{"compound": "Cs4PbMg3F12", "space_group": "R-3m", "method": "ML-r2SCAN meta-GGA", "low-frequency dielectric constant": 9.2}
{"compound": "GeSb4Te7", "space_group": "P-3m1", "method": "ML-r2SCAN meta-GGA", "low-frequency dielectric constant": 193}
{"compound": "LaBS3", "space_group": "Pna21", "method": "ML-r2SCAN meta-GGA", "low-frequency dielectric constant": 14.4}
{"compound": "MgY2Te2S2", "space_group": "R3", "method": "ML-r2SCAN and HSE06", "low-frequency dielectric constant": 14.6}
{"compound": "Ca5TeSe5S5", "space_group": "P3m1", "method": "ML-r2SCAN and r2SCAN+rVV10", "low-frequency dielectric constant": 15.7}
{"compound": "K4Sr3B2Te8Se6", "space_group": "P32", "method": "ML-r2SCAN meta-GGA", "low-frequency dielectric constant": 12.0}
{"compound": "V8Cu2SnGe4O30", "space_group": "Amm2", "method": "ML-r2SCAN+U, with HSE06's ε∞", "low-frequency dielectric constant": 17.3}
{"compound": "Ca2ScAlO5", "space_group": "Pnma", "method": "ML-r2SCAN meta-GGA", "low-frequency dielectric constant": 14.8}